Machine-learning estimates for known or invented materials.

With ML-HSE, we obtain for a (0001)-oriented MnCo(BO3)2 surface (space group R-3) (from the bulk band edges) an ionization potential (IP) of 6.54 eV.
Calculations on a (110)-oriented NaBaP3O9 surface (space group P2_12_12_1) (from the bulk band edges) with ML-HSE yield an ionization potential (IP) of 8.30 eV.
Calculations on a (10-2)-oriented La3AsO3 surface (space group C2/m) (from the bulk band edges) with ML-HSE yield an ionization potential (IP) of 3.29 eV.
With ML-HSE, we obtain for a (013)-oriented CaCoOTe surface (space group Pnma) (from the bulk band edges) an ionization potential (IP) of 5.18 eV.
With ML-r2SCAN+U, we obtain for a (100)-oriented CoTi(PO4)2 surface (space group P1) (from the bulk band edges) an ionization potential (IP) of 7.71 eV.
Calculations on a (301)-oriented Sr3Sc2O6 surface (space group I4/mmm) (from the bulk band edges) with ML-HSE yield an ionization potential (IP) of 4.48 eV.
Calculations on a (010)-oriented NaGeB6 surface (space group Cmce) (from the bulk band edges) with ML-r²SCAN yield an ionization potential (IP) of 5.16 eV.
With ML-HSE, we obtain for a (110)-oriented TlAg2AsS4 surface (space group I222) (from the bulk band edges) an ionization potential (IP) of 5.37 eV.
Calculations on a (101)-oriented OsGa3 surface (space group P4_2/mnm) (from the bulk band edges) with ML-r²SCAN yield an ionization potential (IP) of 4.58 eV.
With ML-HSE, we obtain for a (010)-oriented Rb2UWSb2O12 surface (space group Pmc2_1) (from the bulk band edges) an ionization potential (IP) of 7.27 eV.
Calculations on the (331) facet of strontium silicofluoride (SrSiF6) (space group Fm-3m) (from the bulk band edges) with ML-HSE yield an ionization potential (IP) of 10.79 eV.
Calculations on a (010)-oriented Ba2Sr3Ca2SeO10 surface (space group P-1) (from the bulk band edges) with ML-r2SCAN+U yield an ionization potential (IP) of 3.87 eV.